monoclinic AlO8PbW2 (P2/c), at T = 300 K by ML-r2SCAN+U => phononic part of the thermal conductivity 2.7 W m-1 K-1